Surrogate-model predictions

Within ML-r2SCAN+rVV10, the CoPt (101)/RbIO3 (11-20) interface (remark: this method failed a lab check: work of separation) is found to have a work of separation of 0.92 J m⁻².
Within ML-r2SCAN+rVV10, the Fe2B (001)/LaPb3 (100) interface is found to have a work of separation of 2.48 J m⁻².
the Pt (111)/CdP2 (010) interface was studied in ML-r2SCAN+rVV10 (remark: this method failed a lab check: work of separation), where its work of separation equals 2.52 J m⁻².
Within ML-r2SCAN+rVV10, Mg (0001)/HfN (110) (remark: this method has passed no lab check, and failed one on pairs that react) is found to have a work of separation of 2.22 J m⁻².
Within ML-r2SCAN+rVV10, the CdTe (100)/Ca3SiO (100) interface is found to have a work of separation of 1.26 J m⁻².
Within ML-r2SCAN+rVV10, the SrPd2 (110)/Pd7Se2 (001) interface is found to have a work of separation of 2.57 J m⁻².
the ZrRu (100)/Pt (100) interface was studied in ML-r2SCAN+rVV10, where its work of separation equals 6.16 J m⁻².
P-3m1 Sb2Te(0001) on P63/mmc Zn(0001) was studied in ML-r2SCAN+rVV10, where its work of separation equals 0.57 J m⁻².
the ThP (100)/Mg2SiO4 (101) interface was studied in ML-r2SCAN+rVV10 (remark: this method failed a lab check: work of separation), where its work of separation equals 1.35 J m⁻².
the HfSe2 (0001)/CdCl2 (0001) interface was studied in ML-r2SCAN+rVV10, where its work of separation equals 0.22 J m⁻².
Within ML-r2SCAN+rVV10, the CoGe (110)/Ni (100) interface is found to have a work of separation of 3.82 J m⁻².
Within ML-r2SCAN+rVV10, the TiSi2 (010) [Cmcm]/SrSnO3 (010) interface (remark: this method failed a lab check: work of separation) is found to have a work of separation of 2.57 J m⁻².